Predictions of a model fitted to DFT for real and hypothetical materials (not first-principles results)

## Y2Cu(SO4)2(WO3)2 [P-1]
ML-HSE06 results
optical anisotropy Δn: 0.122